CsCr3S3 in #176, substitutional Ba on the Cs site (Ba_{Cs})
functional: ML-DFT-HSE06
remark: further charges may be stable
(+/0) thermodynamic transition level above the valence band edge: 1.73 eV

Na4Nd2TlCoO8 in #15, substitutional Br on the O site (Br_{O})
functional: ML-DFT-HSE06
remark: further charges may be stable; 4f levels left out
(+/0) thermodynamic transition level above the valence band edge: 2.22 eV

La2SnSe4 in C2/m, Sr on Sn's site
functional: ML-r²SCAN+rVV10 with HSE06 band edges
remark: further charges may be stable
(+/0) thermodynamic transition level above the valence band edge: 0.07 eV

Ba2TiSnC2O10 in #2, substitutional La on the Ba site (La_{Ba})
functional: ML-DFT-HSE06
remark: further charges may be stable
(+/0) thermodynamic transition level above the valence band edge: 3.57 eV